{"compound": "Ga9H8PbSO5", "space_group": "P-1", "method": "ML-r2SCAN meta-GGA", "r2SCAN gap without the coupling [eV]": 2.46}
{"compound": "B₂O₁₀Pb₄S", "space_group": "#14", "method": "ML-r2SCAN meta-GGA", "r2SCAN gap without the coupling [eV]": 3.72}
{"compound": "AsNbO₆Sr₂", "space_group": "#225", "method": "ML-r2SCAN meta-GGA", "r2SCAN gap without the coupling [eV]": 2.02}
{"compound": "Be₂OTe", "space_group": "#122", "method": "ML-r2SCAN meta-GGA", "r2SCAN gap without the coupling [eV]": 2.30}
{"compound": "Ni₃O₈P₂Zr", "space_group": "#12", "method": "ML-r2SCAN meta-GGA", "r2SCAN gap without the coupling [eV]": 1.01}
{"compound": "Br₃EuRb", "space_group": "#62", "method": "ML-r2SCAN meta-GGA", "r2SCAN gap without the coupling [eV]": 1.34}
{"compound": "Ba₆Ga₄Sc₂Te₁₅", "space_group": "#13", "method": "ML-r2SCAN meta-GGA", "r2SCAN gap without the coupling [eV]": 1.13}
{"compound": "Br₄CaFr₂", "space_group": "#139", "method": "ML-r2SCAN meta-GGA", "r2SCAN gap without the coupling [eV]": 4.87}
{"compound": "Sr2Sb2O7", "space_group": "Imma", "method": "ML-r2SCAN meta-GGA", "r2SCAN gap without the coupling [eV]": 2.34}
{"compound": "Hg₅O₁₀Tc₂", "space_group": "#14", "method": "ML-r2SCAN meta-GGA", "r2SCAN gap without the coupling [eV]": 1.53}
{"compound": "KNbO₈V₂", "space_group": "#62", "method": "ML-r2SCAN meta-GGA", "r2SCAN gap without the coupling [eV]": 2.97}
{"compound": "KLuS2", "space_group": "P63/mmc", "method": "ML-r2SCAN meta-GGA", "r2SCAN gap without the coupling [eV]": 2.77}